These calculated values have been blurred a little, so none is exact

Formula, Space group, Case, Functional, Remark, Result
InP, -, "diffusing Li interstitials, q = +1, zinc-blende", approximate HSE06, -, long-range migration barrier (in all three dimensions) 0.59 eV
Al2O3, R-3c, "+1 state of N_O with a neighbouring V_O, corundum", approximate HSE06, -, migration barrier (in all three dimensions) 2.67 eV
AlN, P63mc, "Ta atom at an interstitial site, q = +2, wurtzite, unpaired electrons: 1", approximate r2SCAN, -, activation energy for migration (within the (0 0 1) plane) 1.71 eV
ZrO2, -, "Ag(i) with charge +2, monoclinic, unpaired electrons: 1", approximate r2SCAN, -, migration energy (in all three dimensions) 3.19 eV
BeO, P63mc, "Ar_int in charge state 0, wurtzite", approximate HSE06, -, rate-limiting migration barrier (in all three dimensions) 1.15 eV
SnO, -, "interstitially diffusing Mn, q = +2, tetragonal, unpaired electrons: 5", approximate r2SCAN, -, kinetic barrier to long-range diffusion (within the (0 0 1) plane) 0.04 eV
fcc Au, -, Ta_Au–V_Au pair, approximate r2SCAN, -, migration barrier (in all three dimensions) 1.53 eV
Si3N4, -, "interstitially diffusing O carrying total charge 0, β-phase", approximate r2SCAN, -, diffusion barrier (along [0 0 1]) 1 eV
rutile SnO2, -, vacancy-assisted Ge on Sn sites (with V_Sn) carrying total charge -4, approximate r2SCAN, "r2SCAN's barrier changed by -0.31 eV from the smaller supercell to the larger, so it may not be converged in the cell's size", diffusion barrier (in all three dimensions) 2.72 eV
zinc blende boron nitride, -, "interstitial vanadium diffusion, q=+2, unpaired electrons: 3", approximate r2SCAN meta-GGA, "If the spin changes on the way, to 1 unpaired electrons, the barrier in r2SCAN could be as low as 1.42 eV; If the spin changes on the way, to 1 unpaired electrons, the barrier in HSE06 could be as low as 1.44 eV", 3D migration energy barrier Em 2.02 eV
zinc-blende GaP, -, interstitial B with charge -1, approximate r2SCAN, -, long-range migration barrier (in all three dimensions) 0.84 eV
GeO2, -, "B interstitial carrying total charge +3, rutile", approximate r2SCAN, -, migration enthalpy (along [0 0 1]) 0.8 eV